ML estimates for possibly hypothetical materials (not first-principles results):

compound, space group, theory, mean electron mass [electron masses]
Sm10H10Cu2O12, P21/c, ML-r²SCAN+rVV10, 6.7
Cr10Ni3O18, P-3, ML-r²SCAN+U, 11.0
W2Bi2GdLaO12, P-31c, ML-r2SCAN, 1.33
Ho2Sn2O7, Fd-3m, ML-r2SCAN, 0.35